Estimated by a model fitted to DFT

Crystal, Functional, Work of separation [J/m²]
tetragonal iron palladium (101) deposited on orthorhombic iridium monosilicide (011), ML-estimated r²SCAN+rVV10, 3.15